Surrogate-model predictions

HfZrO4 (Pc), Li on Hf's site next to Mg on Hf's site, an ordered alloy; surrogate hybrid DFT (HSE06) (remark: shallow levels aren't counted); transition level above valence band (-3/-5): 2.19 eV